Machine-learning estimates, not calculations

Calculations on Ti2O3 (01-12)/PtSi (011) with estimated r2SCAN+rVV10 yield a work of separation per unit area of 1.56 J m-2.
With estimated r2SCAN+rVV10, we obtain for Cu3TaS4 (110)/Sr2Ta2O7 (010) a work of separation per unit area of 0.72 J m-2.
With estimated r2SCAN+rVV10, we obtain for HfSi (110)/MgSiN2 (010) (remark: this method failed a lab check: work of separation) a work of separation per unit area of 1.69 J m-2.
With estimated r2SCAN+rVV10, we obtain for TiAlN2 (001) [rock salt (100)]/Ti6Ge5 (110) a work of separation per unit area of 2.3 J m-2.